Estimates, from a fitted model

Columns: ML-estimated Debye temperature Θ_D [K]; ML-estimated enthalpy of formation [eV/at.]
S$_{0.15}$Mo$_{2.85}$Ge = 480 -0.21
Al1.01Co0.495Pt0.0297Ni0.4653 = 520 -0.62
SnSc = 310 -0.75
Re$_{7}$Cr$_{3}$ = 370 0.04
AuTaSb$_{5}$ = 210 -0.11
EuCu1.81Ag0.05P2 = 290 -0.75
LuCoSe = 260 -1.0
ZnTbP = 360 -1.1